| Crystal | Space group | Functional | g(E_F) [per eV per atom] |
|---|---|---|---|
| Ni2Cu8Au | C2/m | ML-r2SCAN | 0.414 |
| Ti3AuIn4 | P4/mmm | ML-r2SCAN | 0.482 |